Q: What does an ML model of the study of a defect (r2SCAN+rVV10, against HSE06's band edges) give for Li_Sr in strontium gold phosphide Sr2AuP (space group P21/m, no. 11) (remark: further charges may be stable)?
A: The defect's formation energy in mid-gap, under the growth that favours it is 1.19 eV.

Task: estimate the ML-r2SCAN with HSE06 band edges result for Li on O's site in In2O(PO4) (space group P-1) (in the growth that favours it most) (remark: further charges may be stable).
Answer: formation energy with Fermi level in mid gap 1.09 eV